Machine-learning estimates, not calculations

3C-SiC (space group F-43m), one K atom in an interstitial position with Au on the C sublattice as its nearest neighbour | surrogate HSE06 | fixed-charge binding energy (q = -2): 1.98 eV
HfO2 (space group Pca21), P_Hf-V_Hf pair | ML-predicted HSE06 | binding energy (positive if they attract) (between neutral defects): 3.96 eV
monoclinic ZrO2 (space group P21/c), La_Zr-Te_O complex | ML-predicted HSE06 | binding energy of the complex formed via La_Zr(-1) + Te_O(+6) → La_Zr–Te_O(+5): 1.71 eV